Estimates for ideal, clean interfaces

{"compound": "TaC (100)/Y3Al5O12 (100)", "method": "ML-predicted r2SCAN+rVV10", "remark": "this method failed a lab check: work of separation", "work of interfacial separation [J m-2]": 1.05}
{"compound": "NdPt2 (111)/Li3Sb (100)", "method": "ML-predicted r2SCAN+rVV10", "remark": "this method failed a lab check: work of separation", "work of interfacial separation [J m-2]": 1.97}
{"compound": "ZnSiAs2 (110)/ZrSe2 (0001)", "method": "ML-predicted r2SCAN+rVV10", "work of interfacial separation [J m-2]": 0.22}
{"compound": "CuMnAs (001)/TiO2 (110) [P4_2/mnm]", "method": "ML-predicted r2SCAN+rVV10", "remark": "this method failed a lab check: work of separation", "work of interfacial separation [J m-2]": 1.26}
{"compound": "VP (10-10)/WTe2 (001)", "method": "ML-predicted r2SCAN+rVV10", "work of interfacial separation [J m-2]": 0.38}
{"compound": "Fm-3m Co2FeAl(100) on Immm LiC(101)", "method": "ML-predicted r2SCAN+rVV10", "remark": "this method failed a lab check: work of separation", "work of interfacial separation [J m-2]": 2.35}
{"compound": "P4/mmm BaNb4O6(001) on P4/nmm SnO(001)", "method": "ML-predicted r2SCAN+rVV10", "remark": "this method failed a lab check: work of separation", "work of interfacial separation [J m-2]": 0.57}
{"compound": "I41md TaAs(001) on P4/mbm Nb3B2(110)", "method": "ML-predicted r2SCAN+rVV10", "work of interfacial separation [J m-2]": 5.48}
{"compound": "Ag (001) on top of NbB (111) (CrB type)", "method": "ML-predicted r2SCAN+rVV10", "remark": "this method has passed no lab check, and failed one on pairs that react", "work of separation (WoS) [J m-2]": 2.64}
{"compound": "Ti8C5 (0001)/PtTe2 (0001)", "method": "ML-predicted r2SCAN+rVV10", "work of interfacial separation [J m-2]": 2.63}
{"compound": "Cu (111)/TiC (100)", "method": "ML-predicted r2SCAN+rVV10", "work of interfacial separation [J m-2]": 2.51}
{"compound": "NdCd (111)/BaCO3 (100)", "method": "ML-predicted r2SCAN+rVV10", "remark": "this method failed a lab check: work of separation", "work of interfacial separation [J m-2]": 1.1}
{"compound": "Sc2C (0001)/PbS (100)", "method": "ML-predicted r2SCAN+rVV10", "remark": "this method failed a lab check: work of separation", "work of interfacial separation [J m-2]": 2.6}
{"compound": "PrPt2 (111)/TaIr3 (111)", "method": "ML-predicted r2SCAN+rVV10", "work of interfacial separation [J m-2]": 4.11}
{"compound": "Tc (0001)/TiO2 (110) [P4_2/mnm]", "method": "ML-predicted r2SCAN+rVV10", "remark": "this method failed a lab check: work of separation", "work of interfacial separation [J m-2]": 1.72}
{"compound": "TiAl3 (101)/MnAl (001)", "method": "ML-predicted r2SCAN+rVV10", "work of interfacial separation [J m-2]": 3.72}
{"compound": "AlB2-type YSi2 (10-10)/CsCl (100)", "method": "ML-predicted r2SCAN+rVV10", "remark": "this method failed a lab check: work of separation", "work of interfacial separation [J m-2]": 0.42}
{"compound": "I4/mcm Ir3Si(101) on R-3c LaAlO3(10-11)", "method": "ML-predicted r2SCAN+rVV10", "remark": "this method failed a lab check: work of separation", "work of interfacial separation [J m-2]": 1.39}
{"compound": "Ta (110)/Sr3V2O8 (01-12)", "method": "ML-predicted r2SCAN+rVV10", "remark": "this method failed a lab check: work of separation", "work of interfacial separation [J m-2]": 1.36}
{"compound": "P-3m1 TiTe2(0001) on P-6m2 MoP(10-11)", "method": "ML-predicted r2SCAN+rVV10", "work of interfacial separation [J m-2]": 1.19}
{"compound": "Pnma HfSi(001) on I4/mmm WSi2(110)", "method": "ML-predicted r2SCAN+rVV10", "work of interfacial separation [J m-2]": 3.17}
{"compound": "P-4m2 AlInP2(100) [zincblende (110)] on Cmc21 BaMgF4(010)", "method": "ML-predicted r2SCAN+rVV10", "work of interfacial separation [J m-2]": 0.98}
{"compound": "Li (110)/HoS (100)", "method": "ML-predicted r2SCAN+rVV10", "work of interfacial separation [J m-2]": 0.96}
{"compound": "P21/m HfTe3(001) on Im-3m Cs(100)", "method": "ML-predicted r2SCAN+rVV10", "work of interfacial separation [J m-2]": 1.04}